Estimates from a network trained on simulations for possibly hypothetical materials (not simulated directly).

[ML-DFT-r2SCAN] GdCd2Sn [I4/mmm, no. 139]: crystal binding energy relative to isolated atoms = 2.71 eV/atom
[ML-DFT-r2SCAN] Zr4GaZnN2 [P6_3/mmc, no. 194]: crystal binding energy relative to isolated atoms = 5.78 eV/atom
[ML-DFT-r2SCAN] Ti8Ge3As2N3 [P-3m1, no. 164]: crystal binding energy relative to isolated atoms = 5.52 eV/atom
[ML-DFT-r2SCAN] Hg2VO3(PO4) [Cm, no. 8]: crystal binding energy relative to isolated atoms = 4.42 eV/atom
[ML-DFT-r2SCAN] LaMgSn [P4/nmm]: crystal binding energy relative to isolated atoms = 3.63 eV/atom
[ML-DFT-r2SCAN] Zr5Ti12Mn3Be15Cu2 [R-3m]: crystal binding energy relative to isolated atoms = 4.42 eV/atom
[ML-DFT-r2SCAN] La2Cu3Ru5 [P-4m2, no. 115]: crystal binding energy relative to isolated atoms = 5.16 eV/atom
[ML-r2SCAN+rVV10] SrCuPtBi2 [P2_1/m, no. 11]: crystal binding energy relative to isolated atoms = 3.96 eV/atom
[ML-r2SCAN+rVV10] Ru2O(SO4) [C2/m]: crystal binding energy relative to isolated atoms = 4.96 eV/atom
[ML-DFT-r2SCAN] BaZn14Ir7Pd7 [I4/mmm, no. 139]: crystal binding energy relative to isolated atoms = 3.86 eV/atom
[ML-r2SCAN+rVV10] KNi5BiO7 [P2/m, no. 10]: crystal binding energy relative to isolated atoms = 4.66 eV/atom
[ML-DFT-r2SCAN] MgTiZr4Zn2 [P4/mmm, no. 123]: crystal binding energy relative to isolated atoms = 4.13 eV/atom
[ML-DFT-r2SCAN] Ta9Cu3AgBi2Rh3 [P-3m1, no. 164]: crystal binding energy relative to isolated atoms = 6.03 eV/atom
[ML-r2SCAN+rVV10] SrGa2I6 [R3]: crystal binding energy relative to isolated atoms = 2.82 eV/atom
[ML-DFT-r2SCAN] Na3CuGa4Se8 [P1, no. 1]: crystal binding energy relative to isolated atoms = 3.30 eV/atom
[ML-r2SCAN+rVV10] RbLuZnTe3 [Cmcm, no. 63]: crystal binding energy relative to isolated atoms = 3.63 eV/atom
[ML-DFT-r2SCAN] Sc2Ni12B7 [P-6]: crystal binding energy relative to isolated atoms = 5.51 eV/atom
[ML-DFT-r2SCAN] Pt12GaGe3 [P4/mmm, no. 123]: crystal binding energy relative to isolated atoms = 5.50 eV/atom
[ML-r2SCAN+rVV10] Co2CO5 [Immm, no. 71]: crystal binding energy relative to isolated atoms = 5.12 eV/atom
[ML-DFT-r2SCAN] Ca2MoPt2WAu2 [P3m1, no. 156]: crystal binding energy relative to isolated atoms = 4.89 eV/atom
[ML-DFT-r2SCAN] CuCo2SeS3 [Fmm2, no. 42]: crystal binding energy relative to isolated atoms = 3.91 eV/atom
[ML-DFT-r2SCAN] Y2AgGa3 [P3m1, no. 156]: crystal binding energy relative to isolated atoms = 3.91 eV/atom
[ML-DFT-r2SCAN] YV4Ir8 [I4/mmm, no. 139]: crystal binding energy relative to isolated atoms = 6.72 eV/atom
[ML-DFT-r2SCAN] RbNaTeF6 [P312, no. 149]: crystal binding energy relative to isolated atoms = 3.59 eV/atom